Rough figures, taken from calculations and perturbed at random.

At the approximate HSE level, the transition level below conduction band (+1/0) for O on C's site in 4H-SiC (P63mc) is 0.84 eV.
Question: For the F interstitial at the interface between Si₀.₇₅Ge₀.₂₅ and the Si(110) substrate (impurity sheet density 1.19×10¹⁴ cm⁻²) (remark: the alloy is an ordered stand-in), what is the energy relative to the main interface site (as an interstitial, in the interior of Si) in approximate r²SCAN? Answer: about 0.02 eV.
When a (101̄5) ruthenium grain boundary decorated with C interstitials in voids 1 and 3 and a substitutional O atom on the compressed lattice site is treated with approximate r2SCAN (Ansatz, on a learned potential's structure, mesh ang: 32), the segregation energy per defect is about -1.54 eV.
For the binding energy (positive if they attract) (Al_Ti(-1) + H_i(+1) → Al_Ti–H_i(0)) for an aluminum-on-titanium substitution paired with a hydrogen interstitial defect (Al(Ti)–Hᵢ) in anatase (O₂Ti), the approximate r²SCAN value is 0.04 eV.
At the approximate r²SCAN level, the segregation energy (from the interior of In0.25Ga0.75N) for beryllium sitting on gallium or indium sites where the In₀.₂₅Ga₀.₇₅N layer meets the underlying GaN(0001) (impurity sheet density 2.85×10¹⁴ cm⁻²) is about 0.14 eV.
The segregation energy (from the interior of Ge) that approximate r²SCAN assigns to C_Ge at the GaAs/Ge(001) heterointerface (impurity sheet density 1.55×10¹⁴ cm⁻²) is -0.31 eV.
The segregation energy from the bulk that approximate HSE06 with spin–orbit coupling assigns to the S-doped a-Ti₀.₅₀Si₀.₅₀/Si contact (wide-cell sample 7, dopant on Si site 8 in plane 4, with 4 Si neighbors) is -0.8 eV.
Property: lowest energy found relative to the nearest pair (charge 0, 4.74 Å apart); system: a vacancy of S next to a vacancy of S in 2H-WS2 (P63/mmc); approximate r²SCAN value: 0.3 eV.
Based on approximate r²SCAN, the energy relative to the main interface site (in place of In, in the first atomic layer of InP) for B in place of Ga or In at the interface of In0.5Ga0.5As on InP(001) (1.43×10¹⁴ per cm²) is estimated at about -0.01 eV.
The upper bound on the migration barrier (within the (0 0 1) plane) for Arᵢ diffusion in ordered crystalline GaInO₄Zn (P2/m, net charge 0), according to approximate r²SCAN, is 1.6 eV.
Next is an indium-on-cadmium substitution paired with an indium-on-cadmium substitution (In(Cd)–In(Cd)) in zincblende CdTe, where approximate r²SCAN puts the transition level above valence band (+2/0) at about 0.69 eV.
The approximate r2SCAN+rVV10 with HSE06 band edges functional places the conduction offset (film less substrate) for Ba₃TiS₅(001) covered by tetragonal PbTiO₃(210) at -0.5 eV.
Note that the approximate r²SCAN upper bound on the migration barrier (in all three dimensions) for In migration by the vacancy mechanism in BeO (P63mc, wurtzite, on Be's site, paired with a vacancy of Be, charge -1) is about 2.48 eV.
In approximate r²SCAN, the migration barrier (in all three dimensions) associated with Taᵢ diffusion in α-quartz GeO₂ (P3₁21, net charge +5) (remark: r2SCAN's barrier changed by +0.38 eV from the smaller supercell to the larger, so it may not be converged in the cell's size) is 1.8 eV.
We consider Ruᵢ diffusion in hexagonal La₂O₃ (P3̄m1, singly positive, unpaired electrons: 1), for which the approximate HSE migration barrier (within the (0 0 1) plane) is about 2.35 eV.
